Estimated by a model fitted to DFT

formula	method	remark	result
Fm-3m ScS(100) on Pmc21 AlInN2(110) [wurtzite (10-10)]	estimated r2SCAN+rVV10	this method failed a lab check: work of separation	work of separation per unit area 1.62 J/m^2
Fm-3m Ni(110) on R-3 Mo3Te4(10-11)	estimated r2SCAN+rVV10	-	work of separation per unit area 1.9 J/m^2
hexagonal close-packed osmium(0001) on cubic ZrRh3(100)	estimated r2SCAN+rVV10	-	work of separation per unit area 5.08 J/m^2
tetragonal dihafnium silicide (001) on cubic potassium zinc fluoride (100)	estimated r2SCAN+rVV10	this method failed a lab check: work of separation	work of separation per unit area 2.24 J/m^2
orthorhombic Nb2B3(010) on orthorhombic CaTi2O4(021)	estimated r2SCAN+rVV10	-	work of separation per unit area 3.47 J/m^2
cubic lithium chloride (100) on cubic magnesium aluminate (100)	estimated r2SCAN+rVV10	-	work of separation per unit area 0.87 J/m^2
P21/m ZrTe3(001) on Fm-3m NbN(100)	estimated r2SCAN+rVV10	-	work of separation per unit area 1.03 J/m^2
palladium(111)–lanthanum gallate (120) interface	estimated r2SCAN+rVV10	this method failed a lab check: a work of adhesion's change between two substrates	interface separation energy 1.47 J/m^2
Cmce Ga(100) on R-3m Bi3Se4(0001)	estimated r2SCAN+rVV10	-	work of separation per unit area 0.44 J/m^2
α-Ga(001) on tetragonal bismuth oxyselenide (103)	estimated r2SCAN+rVV10	this method failed a lab check: work of separation	work of separation per unit area 0.84 J/m^2
cubic dititanium carbide (100) on tetragonal tin(100)	estimated r2SCAN+rVV10	-	work of separation per unit area 2.37 J/m^2
Zr(0001) on N-ended TaN(10−12) (tungsten carbide structure)	estimated r2SCAN+rVV10	this method has passed no lab check, and failed one on pairs that react	interface separation energy 4.4 J/m^2
orthorhombic BaAg2(112) on rhombohedral calcium cyanamide (01-12)	estimated r2SCAN+rVV10	this method failed a lab check: work of separation	work of separation per unit area 0.68 J/m^2
orthorhombic silicon diselenide (010) on monoclinic Ga4GeO8(001)	estimated r2SCAN+rVV10	-	work of separation per unit area 0.31 J/m^2
α-W(110) on cubic perovskite rubidium germanium iodide (110)	estimated r2SCAN+rVV10	this method failed a lab check: work of separation	work of separation per unit area 1.45 J/m^2
hexagonal Zr5Ge3(10-10) on orthorhombic perovskite yttrium scandate (001)	estimated r2SCAN+rVV10	this method failed a lab check: work of separation	work of separation per unit area 2.67 J/m^2
copper(001)–aluminum fluoride (01−12) interface	estimated r2SCAN+rVV10	this method failed a lab check: a work of adhesion's change between two substrates	interface separation energy 0.38 J/m^2
Fm-3m PmPo(100) on Pm-3m BaZrO3(100)	estimated r2SCAN+rVV10	this method failed a lab check: work of separation	work of separation per unit area 0.9 J/m^2
P4/nmm PrOBr(001) on Fm-3m KH(110)	estimated r2SCAN+rVV10	-	work of separation per unit area 0.17 J/m^2
L12 ThRh3(100) on orthorhombic platinum tetrafluoride (100)	estimated r2SCAN+rVV10	this method failed a lab check: work of separation	work of separation per unit area 4.74 J/m^2
Pnma Ir2Si(010) on P63/mmc Mg(0001)	estimated r2SCAN+rVV10	-	work of separation per unit area 3.3 J/m^2
orthorhombic Ag3Sn(001) on hexagonal BaAgSb(10-12)	estimated r2SCAN+rVV10	this method failed a lab check: work of separation	work of separation per unit area 1.18 J/m^2
hexagonal zinc oxide (11-20) on NaCl-type potassium hydride (110)	estimated r2SCAN+rVV10	-	work of separation per unit area 1.28 J/m^2
Fm-3m Rb2S(110) on P6/mmm Li3N(10-10)	estimated r2SCAN+rVV10	-	work of separation per unit area 0.44 J/m^2